Surrogate-model predictions

crystal, symmetry, system, theory, result
bixbyite In2O3, "Ia-3, No. 206", (Be_In–F_O) defect complex, ML-estimated HSE06, pairing energy for neutral pair from neutral constituents (> 0 is attractive) 2.36 eV
4H-SiC, -, (F_C–O_C) defect complex, ML-estimated HSE06, pairing energy for (F_C–O_C) (q = +2) from F_C (q = +1) + O_C (q = +1) (> 0 is attractive) 0.57 eV